Estimated by a model fitted to DFT

Q: What does ML-predicted HSE06 give for substitutional Mn on the Al site neighboring the O self-interstitial in alpha-Al2O3 (R-3c) (remark: shallow levels aren't counted)?
A: The trap level E_t − E_v (3-/2-) is 5.06 eV.

Task: estimate the surrogate HSE06 result for substitutional Mg on the Si site neighboring a Cl interstitial defect in 4H-CSi (P63mc) (remark: shallow levels aren't counted).
Answer: trap level E_t − E_v (0/+) 0.48 eV

Q: What does ML-HSE06 give for substitutional Ga on the Zr site neighboring a Cl interstitial defect in monoclinic O2Zr (remark: shallow levels aren't counted)?
A: The trap level E_t − E_v (0/+) is 1.14 eV.

Q: What does ML-HSE06 give for C on La's site next to Sr on La's site in hexagonal La2O3 (P-3m1) (remark: shallow levels aren't counted)?
A: The trap level E_t − E_v (0/+) is 0.92 eV.